Sn5PoSb4 (space group I4mm) / ML-r2SCAN+rVV10 / volume per atom 30.0 Å^3/atom
Mg5Pt6Ga (space group Cmmm) / ML-r²SCAN / interband ε2 at 1 eV 19.5
Sr2La3Y2Mn4Ga (space group Cmcm) / ML-r²SCAN / reflectivity (450 nm) 50.9 %
HfNi2Si2 on AlGaN2(10-10) / ML-r2SCAN with HSE06 band edges (remark: this method failed a lab check) / φBp 2.77 eV